At the ML-r2SCAN meta-GGA level, cubic YCoPdAl (F-43m) shows an interband ε2 (1.25 eV) of 25.3. At the ML-r2SCAN meta-GGA level, tetragonal CaMg3 (I4/mmm) shows an interband ε2 (1.25 eV) of 27.7. At the ML-r2SCAN meta-GGA level, FeCu2Au (P4mm) shows an interband ε2 (1.25 eV) of 27.0. According to ML-r2SCAN meta-GGA, tetragonal Y2MnGa8 (P4/mmm) has an interband ε2 (1.25 eV) of 42.8. According to ML-r2SCAN meta-GGA, orthorhombic MgTa4ZnIn4Fe2 (Cmcm) has an interband ε2 (1.25 eV) of 35.5. At the ML-r2SCAN meta-GGA level, monoclinic Ca2IrGa6 (C2/m) shows an interband ε2 (1.25 eV) of 35.9. According to ML-r2SCAN meta-GGA, Sr2MgFe3Si4 (P-4m2) has an interband ε2 (1.25 eV) of 21.7. At the ML-r2SCAN meta-GGA level, monoclinic HfWZn6 (C2/m) shows an interband ε2 (1.25 eV) of 26.1. According to ML-r2SCAN meta-GGA, cubic Zr2Al6In2Ni (P213) has an interband ε2 (1.25 eV) of 30.8. According to ML-r2SCAN meta-GGA, cubic RhPtZnAl (F-43m) has an interband ε2 (1.25 eV) of 16.7. According to ML-r2SCAN meta-GGA, rhombohedral Sc3Rh4Cu (R-3m) has an interband ε2 (1.25 eV) of 29.7. At the ML-r2SCAN meta-GGA level, La3RuCu2 (I4/mmm) shows an interband ε2 (1.25 eV) of 23.7. At the ML-r2SCAN meta-GGA level, monoclinic Yb8Mg3Tl3Sn3Pt6 (Pm) shows an interband ε2 (1.25 eV) of 24.3. At the ML-r2SCAN meta-GGA level, tetragonal NbAl3V2W6 (I-4m2) shows an interband ε2 (1.25 eV) of 37.6. According to ML-r2SCAN meta-GGA, tetragonal Ru2HfY (P4/mmm) has an interband ε2 (1.25 eV) of 12.0. According to ML-r2SCAN meta-GGA, triclinic Au2In3Sn2 (P-1) has an interband ε2 (1.25 eV) of 48.1.